As2Sr4Te (Fd-3m) by ML-r2SCAN with spin–orbit coupling → valence spin splitting coefficient α 0.0000 eV Å
AuTe2Zn (I-42d) by ML-r2SCAN+rVV10 → interband ε2 (5 eV) 9.3
TlTiSnCl6 (C2/c) by ML-r2SCAN+rVV10 → longitudinal sound speed 2.79 km/s
CeB2O4Cl (Pbca) by ML-r2SCAN+U → longitudinal sound speed 5.68 km/s
LaY7As9Pd18 (P321) by ML-r²SCAN → resistivity times mean free path along worst axis 62 ×10⁻¹⁶ Ω m²
R-3c Ni3C(10-14) on Fd-3m MgSc2S4(110) by ML-r2SCAN+rVV10 with HSE06 band edges (remark: this method failed a lab check) → hole barrier 2.16 eV
Zn4ZrN4 (P-43m) by ML-HSE06 → estimated least direct gap 2.42 eV
Ba4Hf3O12Sn (P-1) by ML-r²SCAN → Debye temperature 472 K
Nd3Eu2Ge10P10 (I4/mmm) by ML-r²SCAN (remark: 4f moments left out) → log moment slope with log volume 0.03
ε-GaSe (0001) covered by CdAs2 (110) by ML-r2SCAN+rVV10 → shortest distance across 3.03 Å
CaTi2O5 (Cmcm) by ML-r²SCAN → distance to the next conduction band 0.06 eV
Au4GaLa2Si3 (P-4m2) by ML-r²SCAN → highest plasma frequency 5.06 eV
Rh3Mg2Ge (P-3m1) by ML-r²SCAN → width of hyperbolic range 0.000 eV
Y5ScS4 (I4/m) by ML-r²SCAN → resistivity times mean free path along best axis 19.0 ×10⁻¹⁶ Ω m²
Br6InPa (R-3) by ML-r2SCAN+U → electron mass (along c) 25.4 m_e
Mn2RhS4 (Imma) by ML-r²SCAN → largest spin moment within a sphere 3.98 μB